Approximate values from a learned model:

Within ML-r2SCAN+rVV10, PbSrK2Cl6 (space group R3) is found to have an effective mass of a hole (m*h) of 5.4 mₑ.

Ba2Si3S8 (space group C2/m) was studied in ML-r2SCAN+rVV10, where its effective mass of a hole (m*h) equals 1.93 mₑ.

Within ML-DFT (r2SCAN), LaCdSbO (space group P4/nmm) is found to have an effective mass of a hole (m*h) of 0.34 mₑ.

Within ML-DFT (r2SCAN), P2TeO7 (space group R3m) is found to have an effective mass of a hole (m*h) of 2.86 mₑ.

Within ML-DFT (r2SCAN), IrScSr3O6 (space group R-3c) is found to have an effective mass of a hole (m*h) of 3.22 mₑ.

Ga(C4H6N8)(N3)2 (space group P-1) was studied in ML-r2SCAN+rVV10, where its effective mass of a hole (m*h) equals 8.8 mₑ.

Within ML-DFT (r2SCAN), Fe4CdO7 (space group Pmn21) is found to have an effective mass of a hole (m*h) of 4.6 mₑ.

Within ML-r2SCAN+rVV10, MgSbO2Br (space group P21/m) is found to have an effective mass of a hole (m*h) of 1.16 mₑ.

Within ML-DFT (r2SCAN), TlTeF5 (space group C2/c) is found to have an effective mass of a hole (m*h) of 2.17 mₑ.

Within ML-DFT (r2SCAN), CsKTiO3 (space group Cmcm) is found to have an effective mass of a hole (m*h) of 2.96 mₑ.

Pr2Cu2O5 (space group Pna21) was studied in ML-DFT (r2SCAN), where its effective mass of a hole (m*h) equals 10.8 mₑ.

Sr2GeO4 (space group P21/m) was studied in ML-DFT (r2SCAN), where its effective mass of a hole (m*h) equals 3.4 mₑ.

Within ML-DFT (r2SCAN), Hf2Ba5S11 (space group P-421m) is found to have an effective mass of a hole (m*h) of 1.80 mₑ.

Within ML-DFT (r2SCAN), Zn4Li2Sr2NF11 (space group P4/mmm) is found to have an effective mass of a hole (m*h) of 1.28 mₑ.

Within ML-r2SCAN+rVV10, AgInBa2At2Se7 (space group Pm) is found to have an effective mass of a hole (m*h) of 0.87 mₑ.

Within ML-DFT (r2SCAN), RuLa2NaO6 (space group P21/c) is found to have an effective mass of a hole (m*h) of 6.1 mₑ.

Within ML-r2SCAN+rVV10, Li2Ge(OH)6·2H2O (space group P21/c) is found to have an effective mass of a hole (m*h) of 19.0 mₑ.

Within ML-r2SCAN+U, VTiMg30H32 (space group P4/mmm) is found to have an effective mass of a hole (m*h) of 8.2 mₑ.

Within ML-DFT (r2SCAN), Tl4H4SeO16S3 (space group P1) is found to have an effective mass of a hole (m*h) of 5.4 mₑ.

Within ML-DFT (r2SCAN), SrZrNb2O8 (space group P-3m1) is found to have an effective mass of a hole (m*h) of 2.57 mₑ.

Within ML-HSE06 with spin-orbit coupling where it matters, averaged at 300 K, over all directions, Sc2TeO2 (space group Fddd) (carriers: holes) is found to have an avg. mh* at the HSE06 level of 0.37 mₑ.

Within ML-r2SCAN+U+rVV10, CsTlV3Br8 (space group C2/m) is found to have an effective mass of a hole (m*h) of 10.0 mₑ.

Within ML-r2SCAN+rVV10, U2Te4O11Br2 (space group P-1) is found to have an effective mass of a hole (m*h) of 4.9 mₑ.

ThCu2Na2S4 (space group C2/m) was studied in ML-DFT (r2SCAN), where its effective mass of a hole (m*h) equals 1.27 mₑ.